Surrogate-model predictions

- monoclinic ZrO2, interstitial Cu next to interstitial O: ML-estimated HSE06 binding energy associated with Cu_i(+2) + O_i(-2) → Cu_i–O_i(0) 1.27 eV
- bixbyite In2O3, Ca on the In sublattice as a nearest neighbour of a vacant O site: ML-estimated HSE06 binding energy (positive if they attract) (Ca_In(-1) + v_O(+2) → Ca_In–v_O(+1)) 1.02 eV
- 3C-SiC, Al on C's site next to Ge on Si's site: ML-estimated HSE06 complex binding energy with E_F at the conduction band's bottom -0.06 eV
- bulk 2H-MoS2, complex of K in place of one Mo atom and Si on the Mo site: surrogate HSE06 E_B (neutral) 1.62 eV
- 2H-WSe2, substitutional Cu on the W sublattice next to Ni at a W site: estimated HSE06 binding energy (positive if they attract) (Fermi level at the conduction band's bottom) -0.79 eV
- rhombohedral LaAlO3, single Ni interstitial with Zn at a site normally held by La as its nearest neighbour: surrogate HSE06 binding energy of the pair in charge state +1 1.54 eV
- wurtzite AlN, Fe replacing an Al atom next to a Mg_Al substitution: ML-predicted HSE06 binding energy associated with Fe_Al(-1) + Mg_Al(-1) → Fe_Al–Mg_Al(-2) -0.5 eV
- HfZrO4 [Pc], C at a site normally held by Zr and one W atom in place of a host Hf atom side by side, an ordered alloy: ML-estimated HSE06 pair binding energy at total charge -6 0.25 eV
- silicon, interstitial C next to interstitial Mn: ML-estimated HSE06 complex binding energy, C_i(0) + Mn_i(0) → C_i–Mn_i(0) 2.25 eV
- zircon-type HfSiO4, Sc_Si substitutional defect adjacent to substitutional Cu on the Hf site: ML-HSE06 energy released by the reaction Cu_Hf(0) + Sc_Si(0) → Cu_Hf–Sc_Si(0) 1.42 eV
- bixbyite Y2O3, Mg occupying one Y site next to Ti at a site normally held by Y: surrogate HSE06 energy released by the reaction Mg_Y(-1) + Ti_Y(+1) → Mg_Y–Ti_Y(0) 0.48 eV
- cassiterite (SnO2), nearest-neighbor pair of a H_i interstitial and a N atom occupying an O site: estimated HSE06 association energy for N_O(0) + H_i(+1) → N_O–H_i(+1) 0.11 eV
- diamond-cubic Ge [Fd-3m], Al at a site normally held by Ge in the first coordination shell of Zn occupying one Ge site: ML-predicted HSE06 binding energy (positive if they attract) (Al_Ge(-1) + Zn_Ge(-2) + h⁺ → Al_Ge–Zn_Ge(-2)) -0.41 eV
- hexagonal La2O3 [P-3m1], W at a site normally held by La and C occupying one O site side by side: estimated HSE06 binding energy (attraction positive) for C_O(+4) + W_La(+1) → C_O–W_La(+5) 1.12 eV
- wurtzite GaN, Ge on Ga's site next to Hf on Ga's site: ML-HSE06 energy lowering upon pairing, Ge_Ga(+1) + Hf_Ga(+1) → Ge_Ga–Hf_Ga(+2) -0.44 eV
- monoclinic HfO2, Be_Hf-Nb_Hf complex: ML-predicted HSE06 binding energy (positive if they attract) (Be_Hf(-2) + Nb_Hf(0) → Be_Hf–Nb_Hf(-2)) 0.22 eV
- β-Si3N4, Y on Si's site next to interstitial H: ML-HSE06 binding energy, neutral complex from neutral partners 4.61 eV
- zinc-blende GaP, Na replacing a Ga atom paired with a V_Ga vacancy: surrogate HSE06 Fermi-level-dependent binding energy at the valence band's top 1.71 eV
- cubic Sc2O3 [Ia-3], N_i defect immediately neighbouring the Cl_O substitutional defect: ML-estimated HSE06 binding energy for all-neutral constituents 3.07 eV
- diamond, S on the C sublattice immediately neighbouring the Cu_i defect: surrogate HSE06 binding energy of the complex formed via S_C(+1) + Cu_i(+1) → S_C–Cu_i(+2) -0.42 eV
- MgO [Fm-3m], nearest-neighbor pair of Ti replacing a Mg atom and La on the Mg site: estimated HSE06 binding energy (positive if they attract) (between neutral defects) 0.46 eV
- zinc-blende GaAs [F-43m], Cd_Ga-S_As pair: ML-estimated HSE06 binding energy with the Fermi level at the valence band's top 0.65 eV
- sapphire (Al2O3), nearest-neighbour pair of the Sc-on-Al substitution and Ag at a site normally held by Al: estimated HSE06 binding energy (positive if they attract) (between neutral defects) 0.41 eV
- bulk 2H-WS2, F at a site normally held by S with a vacant S site as its nearest neighbour: ML-predicted HSE06 binding energy evaluated at the valence band's top 0.08 eV